crystal  space group  theory  predicted band gap Eg [eV]
Na2CdGe  P6_3/mmc  ML-DFT (r2SCAN)  0.00
VMn3Ni12  P4/mmm  ML-DFT (r2SCAN)  0.00